{"formula": "cubic CrPd3", "sg": "Pm-3m", "case": "V_Pd^0 center, Pd-rich", "xc": "ML-r2SCAN", "formation energy [eV]": 1.5}
{"formula": "tetragonal Ni3Ir", "sg": "I4/mmm", "case": "V_Ni^0 center, Ni-rich", "xc": "ML-r2SCAN", "formation energy [eV]": 1.5}
{"formula": "trigonal In2PdO4", "sg": "P-3", "case": "V_O^0 center, O-rich", "xc": "ML-r2SCAN", "formation energy [eV]": 3.0}
{"formula": "hexagonal ThPtAs", "sg": "P63/mmc", "case": "V_Th^0 center, Th-rich", "xc": "ML-r2SCAN", "formation energy [eV]": 3.5}
{"formula": "Sc3GeC2", "sg": "P63/mmc", "case": "neutral C vacancy, C-rich", "xc": "ML-r2SCAN", "formation energy [eV]": 0.8}
{"formula": "triclinic tellurium(VI) oxide", "sg": "P-1", "case": "V_O^0 center, O-rich", "xc": "ML-r2SCAN", "formation energy [eV]": 1.7}
{"formula": "triclinic BaZrGeO5", "sg": "P-1", "case": "V_Zr^0 center, Zr-rich", "xc": "ML-r2SCAN", "formation energy [eV]": 15.8}
{"formula": "orthorhombic HfMgS3", "sg": "Pnma", "case": "V_Hf^0 center, Hf-rich", "xc": "ML-r2SCAN+rVV10", "formation energy [eV]": 7.9}
{"formula": "monoclinic Cs3RbAg2Sb2", "sg": "Pm", "case": "V_Rb^0 center, Rb-rich", "xc": "ML-r2SCAN+rVV10", "formation energy [eV]": 1.8}
{"formula": "T2-phase Ta5GeB2", "case": "V_B^0 center, B-rich", "xc": "ML-r2SCAN", "formation energy [eV]": 3.4}
{"formula": "Ca2Pd2Pb", "sg": "C2/c", "case": "neutral Pb vacancy, Pb-rich", "xc": "ML-r2SCAN", "formation energy [eV]": 2.0}
{"formula": "trigonal Na2Sr8Lu2Si2S11", "sg": "P-3", "case": "V_Si^0 center, Si-rich", "xc": "ML-r2SCAN+rVV10", "formation energy [eV]": 1.2}
{"formula": "orthorhombic Ra4BiMoO8", "sg": "Cmmm", "case": "V_O^0 center, O-rich", "xc": "ML-r2SCAN+U", "formation energy [eV]": 3.9}
{"formula": "orthorhombic iron diboride", "sg": "Pmma", "case": "V_Fe^0 center, Fe-rich", "xc": "ML-r2SCAN", "formation energy [eV]": 2.6}
{"formula": "hexagonal YPt3S4", "sg": "P-62m", "case": "V_Y^0 center, Y-rich", "xc": "ML-r2SCAN", "formation energy [eV]": 5.8}
{"formula": "rhombohedral K3Sc3TiS8", "sg": "R-3m", "case": "V_S^0 center, S-rich", "xc": "ML-r2SCAN", "formation energy [eV]": 3.6}